Estimated by a model fitted to DFT

crystal & space group & system & theory & E_bind (> 0 is attractive) for K_C′ + Sn_C× → (K_C-Sn_C)′ [eV] \\
\hline
C & Fd-3m & K on C's site next to Sn on C's site & ML-HSE06 & 4.31 \\